Surrogate-model predictions

Task: estimate the ML-estimated HSE06 result for substitutional carbon on the silicon sublattice next to a cobalt atom occupying a carbon site in 3C-SiC (remark: shallow levels aren't counted).
Answer: thermodynamic +1/0 level above the valence band 1.17 eV

Q: What does estimated HSE06 give for a nearest-neighbor pair of the Al vacancy and Na substituting for Al in wurtzite AlN (remark: shallow levels aren't counted)?
A: The E(-1/-2) − E_VBM is 2.46 eV.

Task: estimate the ML-predicted HSE06 result for Ta substituting for Al beside La at an Al site in θ-Al2O3 (remark: shallow levels aren't counted).
Answer: (+2/+1) level measured from the valence band maximum 4.07 eV

Q: What does ML-estimated HSE06 give for the nearest-neighbour pair of one Fe atom in place of a host Hf atom and the Si-on-Hf substitution in o-HfO2 [Pca21] (remark: shallow levels aren't counted)?
A: The -3/-4 ionization level above the VBM is 5.35 eV.

Task: estimate the ML-HSE06 result for As replacing a C atom next to a K_i interstitial in C [Fd-3m] (remark: shallow levels aren't counted).
Answer: +2/+1 level relative to the VBM 3.52 eV

Q: What does estimated HSE06 give for Te on As's site next to interstitial Cu in zinc-blende AlAs (remark: shallow levels aren't counted)?
A: The thermodynamic +2/0 level above the valence band is 1.45 eV.

Q: What does estimated HSE06 give for Cu in place of one Hf atom paired with an extra, interstitial Co atom in HfZrO4 [Pc] (an ordered alloy) (remark: shallow levels aren't counted)?
A: The ε(-2/-3) above the valence band maximum is 4.65 eV.

Q: What does estimated HSE06 give for the Na_Be-C_i complex in wurtzite BeO [P63mc] (remark: shallow levels aren't counted)?
A: The 0/-1 ionization level above the VBM is 4.92 eV.

Q: What does estimated HSE06 give for one Ga atom in place of a host O atom in the first coordination shell of Mn substituting for Zr in monoclinic ZrO2 (remark: shallow levels aren't counted)?
A: The 0/-1 charge-state transition energy above the VBM is 3.25 eV.

Q: What does ML-HSE06 give for a complex of arsenic replacing a fluorine atom and oxygen in place of one fluorine atom in fluorite CaF2 (remark: shallow levels aren't counted)?
A: The thermodynamic charge transition level (-2/-3) from the valence band is 6.57 eV.

Q: What does ML-predicted HSE06 give for a complex of a Sc_Ga substitution and an iron interstitial in wurtzite GaN (remark: shallow levels aren't counted)?
A: The transition level above valence band (+3/+2) is 0.15 eV.

Q: What does ML-estimated HSE06 give for K on the B sublattice immediately neighbouring the Sc_B substitutional defect in cubic BN (remark: shallow levels aren't counted)?
A: The thermodynamic +2/+1 level above the valence band is 0.32 eV.